A fitted model's guesses for real and hypothetical materials (not simulated directly):

| Crystal | Space group | System | Functional | Remark | Result |
|---|---|---|---|---|---|
| C₁₇H₁₅CdNO₆ | P2₁/m, no. 11 | - | ML-r2SCAN and HSE06 | - | optical permittivity ε_opt 2.90 |
| CdSi(PO₄)₂ | P2₁2₁2₁, no. 19 | Oᵢ | ML-r2SCAN with HSE06 band edges | further charges may be stable | (0/+) CTL above the VBM 1.60 eV |
| Rb₂V(O₂)₄ | P2₁/c, no. 14 | - | ML-r2SCAN+rVV10 | - | electron effective mass m* 24.7 mₑ |
| CsRb₃Cd₂Ge₂ | Pm, no. 6 | - | ML-r²SCAN | - | predicted electronic band gap 0.41 eV |
| HgZn₃Se₄ | Pmn2₁, no. 31 | Znᵢ | ML-r2SCAN+rVV10 with HSE06 band edges | further charges may be stable | (0/+) CTL above the VBM 1.45 eV |
| InGa₃O₆ | P1̄, no. 2 | F_{O} | ML-HSE06 | further charges may be stable | (0/+) CTL above the VBM 3.76 eV |
| K₂RaTa₈Pd₃O₂₈ | P2₁, no. 4 | - | ML-r²SCAN | - | electron effective mass m* 1.46 mₑ |
| AgFeGeO4 | I-4 | (100) surface, from the bulk band edges | ML-r²SCAN | - | E_vac − E_VBM 7.50 eV |